Q: What does ML-r2SCAN+D3 give for a-Ge₄₂Se₄₄Si₁₄ (remark: a learned potential made the glass)?
A: The ΔEf is -0.10 eV/atom.

Task: estimate the ML-r2SCANh result for Ba₈HfSi₇O₂₄ [I4mm].
Answer: electronic dielectric constant 3.03